At the ML-r2SCAN meta-GGA level, MnIr5Pt6 in Immm shows a predicted energy band gap of 0.00 eV. At the ML-r2SCAN meta-GGA level, tetragonal PdVTa6 in I4/mmm shows a predicted energy band gap of 0.00 eV.